Approximate values from a learned model for known or invented materials

When orthorhombic LaRu2Ge3 (Cmcm, no. 63) is calculated with ML-r2SCAN, the absorption cross section per unit volume of a small sphere in water from 400 to 700 nm is 14 μm²/μm³.